Estimated by a model fitted to DFT

According to ML-predicted HSE, a pair made of Nb incorporated on the Hf sublattice and Te incorporated on the O sublattice (Nb_Hf–Te_O) in monoclinic hafnia (remark: shallow levels aren't counted) has a transition level above valence band (+5/+3) of 1.1 eV.

According to ML-predicted HSE, a pair made of Co at an interstitial site and Li at an interstitial site (Co_i–Li_i) in m-zirconium dioxide (remark: shallow levels aren't counted) has a transition level above valence band (+4/+3) of 1.09 eV.